{"compound": "HfOs on AlGaSb2(001)", "method": "ML-r2SCAN with HSE06 band edges", "remark": "this method failed a lab check", "Schottky barrier Φn [eV]": 0.50}
{"compound": "GaN(101̄0) covered by TaNi₂Ga", "method": "ML-r2SCAN with HSE06 band edges", "remark": "this method failed a lab check", "Schottky barrier Φn [eV]": 0.87}
{"compound": "H-terminated diamond(110) covered by NiSi₂", "method": "ML-r2SCAN with HSE06 band edges", "remark": "this method failed a lab check", "Schottky barrier Φn [eV]": 4.91}
{"compound": "AlN(0001̄) covered by Pd₃B", "method": "ML-r2SCAN with HSE06 band edges", "remark": "this method failed a lab check", "Schottky barrier Φn [eV]": 2.54}
{"compound": "Ga₂AsSb(001) covered by Sc₅Pb₃", "method": "ML-r2SCAN with HSE06 band edges", "remark": "this method failed a lab check", "Schottky barrier Φn [eV]": -0.11}
{"compound": "Ni2Ga3 on Ge(111)", "method": "ML-r2SCAN with HSE06 band edges", "remark": "this method failed a lab check", "Schottky barrier Φn [eV]": 0.61}
{"compound": "SiGe(110) covered by Nb₃Ga", "method": "ML-r2SCAN with HSE06 band edges", "remark": "this method failed a lab check", "Schottky barrier Φn [eV]": 0.52}
{"compound": "TiFe on 6H-SiC(0001)", "method": "ML-r2SCAN with HSE06 band edges", "remark": "this method failed a lab check", "Schottky barrier Φn [eV]": 0.88}
{"compound": "NiAl on Si(110), with segregated P", "method": "ML-r2SCAN with HSE06 band edges", "remark": "this method failed a lab check", "Schottky barrier Φn [eV]": 0.35}
{"compound": "SiGe(110) covered by Pd₃B", "method": "ML-r2SCAN with HSE06 band edges", "remark": "this method failed a lab check", "Schottky barrier Φn [eV]": 0.74}
{"compound": "AlP(110) covered by Zr₂Ni", "method": "ML-r2SCAN with HSE06 band edges", "remark": "this method failed a lab check", "Schottky barrier Φn [eV]": 0.50}
{"compound": "β-Ga₂O₃(100) covered by ErSi", "method": "ML-r2SCAN with HSE06 band edges", "remark": "this method failed a lab check; 4f levels left out", "Schottky barrier Φn [eV]": 0.02}
{"compound": "GaN(0001̄) covered by CuGa₂", "method": "ML-r2SCAN with HSE06 band edges", "remark": "this method failed a lab check", "Schottky barrier Φn [eV]": 0.68}
{"compound": "AlGaN₂(0001) covered by Sc", "method": "ML-r2SCAN with HSE06 band edges", "remark": "this method failed a lab check", "Schottky barrier Φn [eV]": 1.55}
{"compound": "VNi3 on GaP(110)", "method": "ML-r2SCAN with HSE06 band edges", "remark": "this method failed a lab check", "Schottky barrier Φn [eV]": 1.23}
{"compound": "Si(111) covered by CaAu₅", "method": "ML-r2SCAN with HSE06 band edges", "remark": "this method failed a lab check", "Schottky barrier Φn [eV]": 0.61}
{"compound": "RuAl on Si(001)", "method": "ML-r2SCAN with HSE06 band edges", "remark": "this method failed a lab check", "Schottky barrier Φn [eV]": 0.63}
{"compound": "Nb3Te on 6H-SiC(0001)", "method": "ML-r2SCAN with HSE06 band edges", "remark": "this method failed a lab check", "Schottky barrier Φn [eV]": 0.73}
{"compound": "SiGe(100) covered by Y₃Si₅", "method": "ML-r2SCAN with HSE06 band edges", "remark": "this method failed a lab check", "Schottky barrier Φn [eV]": 0.44}
{"compound": "GaAs(110) covered by Ni₂Ga₃", "method": "ML-r2SCAN with HSE06 band edges", "remark": "this method failed a lab check", "Schottky barrier Φn [eV]": 0.66}
{"compound": "InAlAs₂(001) covered by ScCu₂Ga", "method": "ML-r2SCAN with HSE06 band edges", "remark": "this method failed a lab check", "Schottky barrier Φn [eV]": 0.25}
{"compound": "AlN(0001̄) covered by C₄₉-TiSi₂", "method": "ML-r2SCAN with HSE06 band edges", "remark": "this method failed a lab check", "Schottky barrier Φn [eV]": 2.27}
{"compound": "Si(111) covered by ScGe, with Se segregation", "method": "ML-r2SCAN with HSE06 band edges", "remark": "this method failed a lab check", "Schottky barrier Φn [eV]": 0.34}
{"compound": "Ge(100) covered by HfRh", "method": "ML-r2SCAN with HSE06 band edges", "remark": "this method failed a lab check", "Schottky barrier Φn [eV]": 0.48}